Predictions of a model fitted to DFT for real and hypothetical materials

Compound & Space group & Theory & Electron band mass [m₀] \\
\hline
BrCl$_{5}$K$_{6}$ & No. 12 & ML-r²SCAN+rVV10 & 0.4 \\
MgS$_{2}$Sn & No. 8 & ML-r²SCAN+rVV10 & 0.3 \\
Br$_{2}$Cu$_{3}$O$_{4}$Sr$_{2}$ & No. 113 & ML-r2SCAN meta-GGA & 2.2 \\
AlHgInS$_{4}$ & No. 74 & ML-r2SCAN meta-GGA & 0.18 \\
NdSb$_{3}$Te$_{6}$ & No. 11 & ML-r²SCAN+rVV10 & 0.4 \\
Cs2SiCl2F4 & C2/m & ML-r²SCAN+rVV10 & 0.5 \\
Cu$_{3}$O$_{5}$Sr$_{2}$ & No. 65 & ML-r2SCAN meta-GGA & 1.9 \\
As$_{2}$Ba$_{6}$P$_{4}$SiTe$_{4}$ & No. 9 & ML-r²SCAN+rVV10 & 0.9 \\
BaO$_{13}$Zr$_{6}$ & No. 2 & ML-r2SCAN meta-GGA & 4 \\
Ag$_{5}$BiF$_{8}$ & No. 119 & ML-r2SCAN meta-GGA & 1.3 \\
C$_{18}$H$_{10}$P$_{2}$S$_{2}$ & No. 31 & ML-r²SCAN+rVV10 & 4 \\
TiO(SO$_{4}$)·H$_{2}$O & No. 2 & ML-r2SCAN meta-GGA & 5 \\
Pr3OsO7 & Cmcm & ML-r2SCAN meta-GGA & 2.0 \\
F$_{9}$KMn$_{3}$Zn & No. 188 & ML-r2SCAN meta-GGA & 0.6 \\
BiGdO$_{3}$ & No. 84 & ML-r2SCAN meta-GGA & 0.8 \\
C$_{17}$H$_{16}$Cl$_{3}$N$_{3}$O & No. 2 & ML-r²SCAN+rVV10 & 7 \\
Eu$_{2}$InNbO$_{7}$ & No. 161 & ML-r2SCAN meta-GGA & 20 \\
Mg$_{2}$Ni$_{3}$O$_{8}$ & No. 186 & ML-HSE06 with spin-orbit coupling where it matters, over all directions & 1.3 \\
F$_{2}$Ge$_{11}$H$_{9}$O$_{2}$P & No. 2 & ML-r²SCAN+rVV10 & 0.8 \\
Cs$_{2}$F$_{6}$O$_{2}$ & No. 1 & ML-r2SCAN meta-GGA & 8 \\
CaMo$_{2}$O$_{8}$Pb & No. 8 & ML-r2SCAN meta-GGA & 2.6 \\
Cd2Cu2ThO5 & C2/m & ML-r²SCAN+rVV10 & 0.5 \\
IrO$_{9}$P$_{3}$ & No. 2 & ML-r2SCAN meta-GGA & 4 \\
Cs$_{3}$Mo$_{2}$O$_{24}$S$_{6}$Ti & No. 2 & ML-r²SCAN+U & 24 \\
NaLiHfGeO5 & P21 & ML-r²SCAN+rVV10 & 0.5 \\
ScGaTe3 & Cmc21 & ML-r2SCAN meta-GGA & 0.5 \\
GaO$_{6}$SnTa & No. 102 & ML-r²SCAN+rVV10 & 0.8 \\
As$_{5}$Co$_{5}$V$_{4}$ & No. 82 & ML-r2SCAN meta-GGA & 1.4 \\
CoLiNi$_{4}$O$_{6}$ & No. 12 & ML-r²SCAN, without spin-orbit coupling, over all directions & 2.0 \\
Ba$_{2}$S$_{4}$V & No. 11 & ML-r²SCAN+rVV10 & 4 \\
C$_{13}$H$_{11}$N$_{7}$O$_{3}$ & No. 13 & ML-r²SCAN+rVV10 & 6 \\
BiGaMg$_{2}$O$_{6}$ & No. 146 & ML-r2SCAN meta-GGA & 0.4 \\